Estimates, from a fitted model

# ML-estimated static dielectric constant; ML-estimated volume per atom V₀ [Å³]; ML-estimated Debye temperature θ_D [K]; ML-estimated formation enthalpy [eV/atom]
VTiEuO₆, 20 12.6 440 -3.10
CoHoS₃, 17 17.9 330 -1.39
BaLa₂B₆RuO₁₅, 9 11.9 430 -2.87
Ge4Hf3O16Zr, 17 10.5 540 -2.92
Ba₀.₉₄Fe₀.₀₆O, 35 21 270 -2.77
Ba₁.₉₂Nd₀.₀₃₈₈V₀.₀₀₁₂Ce₀.₀₄MgGe₂O₇, 9 16.3 370 -2.74
Ho4Ce3Ru6O24, 21 12.1 430 -2.55
MnZnHo₂S₆, 16 21 280 -1.64
Co₂ZnSe₃, 14 19.4 250 -0.48
Gd₃Ca₄BO₁₀, 17 13.7 430 -3.50
Ba2HoNbCe0.0126La0.0054O6.036 [Fm-3m], 41 15.0 440 -3.43
PdMnO₃, 14 10.6 440 -1.33
V₄AlKO₁₂, 10 14.6 410 -2.52
Y2Cu2SiO7, 11 12.0 490 -2.75
Ba₃Ta₂ZnS₀.₉O₈.₁, 28 14.8 340 -3.03
Ba6Lu2Te3O18, 16 14.7 400 -2.75